ML estimates for real and hypothetical materials (not simulated directly)

ML-r2SCAN meta-GGA predicts that Zr3Ca2Al7 in R-3m has an elastic tensor component C11 of 181 GPa.